Surrogate-model predictions

1. P213 RhSi(100) on R3m Ga3PO7(11-20): ML-estimated r2SCAN+rVV10 (remark: this method failed a lab check: work of separation) work of separation 2.23 J/m²
2. tetragonal Na2HgO2(110) deposited on hexagonal BeO(11-20): ML-estimated r2SCAN+rVV10 work of separation 1.13 J/m²
3. hexagonal Ti2AlN(0001) deposited on monoclinic Mg3P2O8(011): ML-estimated r2SCAN+rVV10 (remark: this method failed a lab check: work of separation) work of separation 1.12 J/m²
4. hexagonal PtSn(10-10) deposited on monoclinic ZrTe3(001): ML-estimated r2SCAN+rVV10 work of separation 0.63 J/m²
5. tetragonal W5Si3(110) deposited on orthorhombic CaSO4(001): ML-estimated r2SCAN+rVV10 (remark: this method failed a lab check: work of separation) work of separation 0.69 J/m²
6. cubic FeNi3(111) deposited on cubic Ta(110): ML-estimated r2SCAN+rVV10 work of separation 5.06 J/m²
7. hexagonal Cd(10-11) deposited on cubic Ta(110): ML-estimated r2SCAN+rVV10 work of separation 2.82 J/m²
8. cubic ScAl3(100) deposited on orthorhombic SrNbO3(010): ML-estimated r2SCAN+rVV10 work of separation 2.26 J/m²
9. rhombohedral SrNiF6(11-20) deposited on trigonal MgO2H2(0001): ML-estimated r2SCAN+rVV10 work of separation 0.73 J/m²
10. hexagonal Co(0001) deposited on trigonal SrGeTeO6(11-22): ML-estimated r2SCAN+rVV10 (remark: this method failed a lab check: work of separation) work of separation 1.83 J/m²
11. Pna21 MgGeN2(010) on I41/amd TiO2(101): ML-estimated r2SCAN+rVV10 work of separation 1.12 J/m²
12. cubic Li3Sb(111) deposited on rhombohedral InSe(0001): ML-estimated r2SCAN+rVV10 work of separation 0.42 J/m²
13. cubic TmTl(110) deposited on hexagonal Tm(0001): ML-estimated r2SCAN+rVV10 work of separation 2.25 J/m²
14. P42/mnm SnO2(110) on R-3m MgCN2(01-12): ML-estimated r2SCAN+rVV10 work of separation 0.67 J/m²
15. VSi2(11−21) (C40 structure) with a Cr(110) overlayer: ML-estimated r2SCAN+rVV10 (remark: this method has passed no lab check, and failed one on pairs that react) work of separation 4.19 J/m²
16. cubic TbTe(100) deposited on cubic YSb(100): ML-estimated r2SCAN+rVV10 work of separation 1.13 J/m²